A machine-learned model estimated all of the following values to approximate the stated functional; they are not calculations or measurements. Some random noise has been added.

For La(001) on Nb2C(01-11) (anti-CdI2 structure) with 6.6e14 atoms/cm² of F between them (remark: this method has passed no lab check, and failed one on pairs that react), the ML-predicted r2SCAN+rVV10 relaxed work of adhesion is about 2.0 J/m².
In the case of the Cr(110)/Ta2C(0001) (anti-CdI2 structure) stack with 4.4 atoms/nm² of C between the layers (remark: not checked against measurements), the relaxed film-substrate work of separation from ML-predicted r2SCAN is about 6.0 J/m2.
For reference, the ML-predicted r2SCAN work of separation after relaxation for the Ag(111)/ruthenium diboride-type OsB2(210) interface after the addition of Ti at 5.0 atoms per nm² (remark: not checked against measurements) is about 2.22 J/m2.
Property: defect-pair binding energy; system: Ge on the Zn sublattice paired with one Li atom in place of a host Zn atom at nearest-neighbour distance in ZnTe (remark: all defects neutral); ML-predicted HSE06 value: 2.1 eV.
With exchange and correlation described by ML-predicted r2SCAN+rVV10, the separation energy per unit area (after relaxation, impurity kept on the side that minimizes the energy) for Sr-ended SrMoO3(001) (cubic perovskite structure) coated with Sb(0001), with H at 1.43 monolayer coverage at the boundary (remark: this method has passed no lab check, and failed one on pairs that react) is 0.4 J/m².
ML-predicted r2SCAN | the Cu(001)/CrB-type TaB(111) boundary decorated with H at 12.3 atoms per nm² (remark: not checked against measurements) | work of adhesion (energy per area to part the interface into relaxed surfaces, leaving the impurity where the energy is lower) | about 1.9 J/m²
In ML-predicted r2SCAN, the work of separation (relaxed, with the impurity staying on whichever surface gives the lower energy) associated with the Bi(0001)/VC(001) (rock salt structure) interface after the addition of 8.8e14 B atoms per square centimetre (remark: not checked against measurements) is 0.4 J/m2.
For reference, the ML-predicted r2SCAN relaxed adhesion energy (work per area to split the interface, minimized over which surface keeps the impurity) for Al(111) in contact with B-ended aluminium diboride-type HfB2(0001) across an interface containing C at a coverage of 0.22 ML (remark: not checked against measurements) is 2.2 J/m².
We report the ML-predicted HSE06 pair binding energy for Y occupying one Ge site paired with Ta at a site normally held by Si at nearest-neighbour distance in SiGe, ordered as zinc blende (the real alloy is random) (remark: all defects neutral) as 3.59 eV.
For a cluster of two Ga and one Sn substituted next to a vacancy in germanium, the ML-predicted HSE06 cluster binding energy (isolated neutral vacancy and dopants minus the neutral cluster) is 1.8 eV.
The entry for B at a site normally held by Ge with the Zr-on-Ge substitution as its nearest neighbour in SiGe, ordered as zinc blende (the real alloy is random) records the ML-predicted HSE06 defect binding energy (pair and separate parts all uncharged, positive means bound) as 0.31 eV.
Using ML-predicted HSE06, we find that the interstitial binding energy (relative to the existing neutral cluster and a distant neutral interstitial, positive if bound) for Fe at an interstitial site held at a vacancy decorated with two Sb on adjacent substitutional sites in Si (Fd-3m) is 2.74 eV.
Note on Pd(111)/MoC(10-10) (tungsten carbide structure) with 8.6 Cl atoms per square nanometre between film and substrate (remark: this method has passed no lab check, and failed one on pairs that react): work of separation after relaxation with ML-predicted r2SCAN+rVV10 is about 0.9 J/m2.
